Surrogate-model predictions

HfZrO4 (space group Pc), Sc on the Zr sublattice directly beside one Na atom in place of a host Zr atom, an ordered alloy by estimated HSE06 (remark: shallow levels aren't counted) → transition level for -1/-2 relative to the VBM 1.3 eV
wurtzite GaN, nearest-neighbour configuration of a single Li atom replacing Ga and an interstitial Ga atom by surrogate HSE06 → binding energy (positive if they attract) (Li_Ga(-2) + Ga_i(+3) → Li_Ga–Ga_i(+1)) 5.58 eV
ZrO2 (space group P42/nmc), Fe interstitial in the 0 charge state, tetragonal by estimated r2SCAN → energy barrier for diffusion (excluding formation) 1.38 eV
HfSiO4 (space group I41/amd), Be atom occupying a Si site next to W replacing a Si atom by ML-estimated HSE06 → charge-conserving binding energy for Be_Si(-2) + W_Si(-1) → Be_Si–W_Si(-3) -0.5 eV
polar orthorhombic HfO2, one Hf atom in an interstitial position in the first coordination shell of substitutional Te on the O site by ML-estimated HSE06 → binding energy (positive if they attract) (Te_O(+2) + Hf_i(+4) → Te_O–Hf_i(+6)) -0.74 eV
4H-SiC, nearest-neighbor pair of a P_C substitution and gallium in place of one carbon atom by estimated HSE06 (remark: shallow levels aren't counted) → E(+1/0) − E_VBM 0.94 eV
rutile TiO2, Sc(i) with charge +3 by ML-r2SCAN → hopping barrier for long-range diffusion 0.86 eV
fluorite CaF2, Ta_Ca-Ni_i pair by ML-predicted HSE06 → binding energy of the complex formed via Ta_Ca(+1) + Ni_i(+1) → Ta_Ca–Ni_i(+2) 0.49 eV